- SrTaNi8Pt4 [P2/c]: ML-DFT (r2SCAN) N(EF) including spin-orbit coupling 0.8 per eV per atom
- Ba8Ru2Ir [R3m]: ML-r2SCAN+rVV10 N(EF) including spin-orbit coupling 0.7 per eV per atom
- Hf3TaAs [Cmcm]: ML-DFT (r2SCAN) N(EF) including spin-orbit coupling 0.64 per eV per atom
- BiTe2 [C2/m]: ML-r2SCAN+rVV10 N(EF) including spin-orbit coupling 0.035 per eV per atom
- ordered Ba0.5Ca0.5Ag3 [Pm-3]: ML-DFT (r2SCAN) N(EF) including spin-orbit coupling 0.34 per eV per atom
- Rb3Cu2NiCl9 [P-3m1]: ML-r2SCAN+U+rVV10 N(EF) including spin-orbit coupling 0.19 per eV per atom
- Hf3V2AgSe10 [P4/m]: ML-r2SCAN+rVV10 N(EF) including spin-orbit coupling 0.25 per eV per atom
- La5Sb4Ag [Immm]: ML-DFT (r2SCAN) N(EF) including spin-orbit coupling 0.56 per eV per atom
- Ga4PtAgCu2 [P4/mmm]: ML-DFT (r2SCAN) N(EF) including spin-orbit coupling 0.29 per eV per atom
- Y5Au3 [P63/mcm]: ML-DFT (r2SCAN) N(EF) including spin-orbit coupling 0.9 per eV per atom
- Ca5MgAl6P2Pt4 [C2]: ML-DFT (r2SCAN) N(EF) including spin-orbit coupling 0.38 per eV per atom
- La5Y12Zn6Ag3Pt10 [I-43m]: ML-DFT (r2SCAN) N(EF) including spin-orbit coupling 0.7 per eV per atom